- CdS3 [P-421m], nitrogen atom occupying a sulfur lattice site (N_S): ML-r2SCAN+rVV10 with HSE06 band edges (remark: further charges may be stable) ε(+/0) − E_v 0.44 eV
- Mg8Se7S [F-43m], interstitial selenium (Se_i): ML-r2SCAN with HSE06 band edges (remark: further charges may be stable) ε(+/0) − E_v 0.65 eV
- ZrTa2O7 [R-3m], interstitial oxygen (O_i): ML-r2SCAN with HSE06 band edges (remark: further charges may be stable) ε(+/0) − E_v 1.33 eV
- Y2Te3 [Fddd], indium atom occupying a tellurium lattice site (In_Te): ML-HSE06 hybrid DFT (remark: further charges may be stable) ε(+/0) − E_v 0.91 eV
- CaSiS3 [C2/c], interstitial sulfur (S_i): ML-r2SCAN with HSE06 band edges (remark: further charges may be stable) ε(+/0) − E_v 0.70 eV
- Ba2Mg3Cl10 [C2/m], barium-on-magnesium antisite defect (Ba_Mg): ML-r2SCAN with HSE06 band edges (remark: further charges may be stable) ε(+/0) − E_v 1.21 eV
- YAcO4 [P2/c], interstitial H: ML-DD-RSH-CAM (remark: further charges may be stable) ε(+/0) − E_v 3.09 eV
- Ag2Ga2SeO3 [C2], gallium-site vacancy (V_Ga): ML-r2SCAN with HSE06 band edges (remark: further charges may be stable) ε(+/0) − E_v 0.62 eV
- BaGe2As2 [P42mc], oxygen atom occupying an arsenic lattice site (O_As): ML-HSE06 hybrid DFT (remark: further charges may be stable) ε(+/0) − E_v 0.37 eV
- CaMg2As2 [P-3m1], erbium atom occupying a magnesium lattice site (Er_Mg): ML-HSE06 hybrid DFT (remark: further charges may be stable; 4f levels left out) ε(+/0) − E_v 1.88 eV
- GaSiO3 [P21], interstitial oxygen (O_i): ML-r2SCAN with HSE06 band edges (remark: further charges may be stable) ε(+/0) − E_v 0.76 eV
- Cu2In2Te3S [C2], manganese atom occupying an indium lattice site (Mn_In): ML-r2SCAN+rVV10 with HSE06 band edges (remark: further charges may be stable) ε(+/0) − E_v 0.07 eV